Approximate values: calculated results with some random noise added.

System: interstitial Pd (Pd<sub>i</sub>) diffusion in hexagonal lanthanum sesquioxide (charge state +2); functional: approximate DFT-r2SCAN; E<sub>mig</sub> within the (0 0 1) plane: 2.15 eV.
For diffusion of O-site F via O vacancies in monoclinic hafnium(IV) oxide (charge state +3) (remark: The guest and the vacancy have formal charges of one sign, so they may repel, and be kept together only by the definition), the E<sub>mig</sub> within the (1 0 0) plane at the approximate DFT-HSE06 level of theory is about 1.44 eV.
Approximate DFT-r2SCAN puts the migration barrier for 3D diffusion for interstitial C (C<sub>i</sub>) diffusion in rhombohedral lithium metatantalate (charge state -2) (remark: The lowest form's or the saddle's largest moves, in the smaller cell and then in HSE06, add up to over 0.8 Å, so HSE06's value is less sure) at about 0.89 eV.
In the case of diffusion of Si-site Se via Si vacancies in 4H-carborundum (charge state +1, unpaired electrons: 1), the E<sub>mig</sub> within the (0 0 1) plane from approximate DFT-r2SCAN is 6.2 eV.
Using approximate DFT-HSE06, we find that the migration barrier for 3D diffusion for interstitial Sn (Sn<sub>i</sub>) diffusion in zinc-blende aluminium arsenide (charge state 0) is about 0.71 eV.
Based on approximate DFT-r2SCAN, the migration barrier for 3D diffusion for interstitial He (He<sub>i</sub>) diffusion in rock-salt tantalum(IV) carbide is estimated at 0.7 eV.
